Estimated by a model fitted to DFT

hafnon, HfSiO4, Mn_Hf-P_Hf pair / estimated HSE06 (remark: shallow levels aren't counted) / transition level below conduction band (0/-1) 3.83 eV
cubic CaF2, nearest-neighbor pair of an extra, interstitial chlorine atom and a missing calcium atom / ML-estimated HSE06 (remark: shallow levels aren't counted) / distance of the -2/-3 level below the conduction band 3.82 eV
α-Al2O3 (R-3c), As occupying one Al site in the first coordination shell of a vacancy left by a missing O atom / estimated HSE06 (remark: shallow levels aren't counted) / depth of the -1/-2 level below the CBM 1.99 eV
ferroelectric orthorhombic HfO2, single Sr atom replacing Hf immediately neighbouring Be on the Hf sublattice / ML-predicted HSE06 (remark: shallow levels aren't counted) / transition level below conduction band (-2/-4) 3.85 eV